Surrogate-model predictions

ML-predicted r²SCAN+rVV10 predicts that Al2O3(01-12) (R-3c) with a TiTc(100) (Pm-3m) overlayer (remark: this method failed a lab check: work of separation) has a work of separation W_sep of 1.6 J/m². ML-predicted r²SCAN+rVV10 predicts that Pt5Se4(001) (P2_1/c) with a ScB2(10-11) (P6/mmm) overlayer has a work of separation W_sep of 2 J/m². ML-predicted r²SCAN+rVV10 gives La2O3(01-11) (P-3m1) with a ZrAl3(101) (I4/mmm) overlayer (remark: this method failed a lab check: work of separation) a work of separation W_sep of 1.3 J/m². ML-predicted r²SCAN+rVV10 predicts that Li3P(0001) (P6_3/mmc) with a Ho(10-11) (P6_3/mmc) overlayer (remark: this method failed a lab check: work of separation) has a work of separation W_sep of 1.2 J/m². ML-predicted r²SCAN+rVV10 predicts that P6/mmm MgB2(10-10) on R-3m Bi(01-12) has a work of separation W_sep of 1.2 J/m². ML-predicted r²SCAN+rVV10 gives Sr2Ru3O10(100) (C2/m) with an As(0001) (R-3m) overlayer a work of separation W_sep of 0.4 J/m². ML-predicted r²SCAN+rVV10 gives Sb(0001) on V-ended V3Si(111) (A15 structure) (remark: this method has passed no lab check, and failed one on pairs that react) a work of separation W_sep of 2.6 J/m². ML-predicted r²SCAN+rVV10 predicts that P21/m Pt6Si5(001) on Pm-3m LaPb3(111) has a work of separation W_sep of 2.3 J/m². ML-predicted r²SCAN+rVV10 gives P6/mmm HfB2(10-11) on P-4m2 InGaSb2(112) [zincblende (110)] (remark: this method failed a lab check: work of separation) a work of separation W_sep of 1.6 J/m². ML-predicted r²SCAN+rVV10 gives SnTe(100) (Fm-3m) with a V3B4(001) (Immm) overlayer (remark: this method failed a lab check: work of separation) a work of separation W_sep of 2.5 J/m². ML-predicted r²SCAN+rVV10 predicts that FePd(101) (P4/mmm) with a La2BiO2(101) (I4/mmm) overlayer has a work of separation W_sep of 1.8 J/m². ML-predicted r²SCAN+rVV10 gives Ti3InN(100) (Pm-3m) with an YPd3(111) (Pm-3m) overlayer a work of separation W_sep of 2.9 J/m². ML-predicted r²SCAN+rVV10 gives NaTmS2(10-14) (R-3m) with a SrHfO3(101) (Pnma) overlayer a work of separation W_sep of 1.7 J/m². ML-predicted r²SCAN+rVV10 gives NbN(10-10) (P-6m2) with a MoP2(111) (Cmc2_1) overlayer a work of separation W_sep of 1.3 J/m². ML-predicted r²SCAN+rVV10 predicts that V2AlC(0001) (P6_3/mmc) with an IrO2(100) (P4_2/mnm) overlayer has a work of separation W_sep of 5.8 J/m². ML-predicted r²SCAN+rVV10 predicts that P63/mmc Be(0001) on P6/mmm NbAu2(10-11) has a work of separation W_sep of 3.4 J/m².